Machine-learned estimates follow: all values approximate what the named method would give, and none is a calculation or measurement. Some random noise has been added.

For Na on Si's site next to Zr on Ge's site in zinc-blende SiGe (F-43m, an ordered alloy), the complex binding energy (> 0 is attractive) for neutral defects expected from ML-estimated HSE06 is 2.3 eV.
Applied to TaB(111) coated with TiAl(101), with 1.2e15 H atoms per square centimetre at the boundary (remark: not checked against measurements), ML-estimated r²SCAN gives the separation energy per unit area (after relaxation, impurity kept on the side that minimizes the energy) as 2.1 J m-2.
The dopant segregation energy (best interface site relative to the semiconductor interior, negative if the interface is preferred) that ML-estimated r²SCAN assigns to interstitial Mo at the interface that Si(111) forms with Os (remark: an idealized interface) is -1.9 eV.
For reference, the ML-estimated HSE06 pair binding energy (isolated defects minus complex) for neutral pair from neutral constituents for a complex of silver substituting for silicon and gold substituting for germanium in zinc-blende Si0.5Ge0.5 (atomically ordered alloy) is about 1.0 eV.
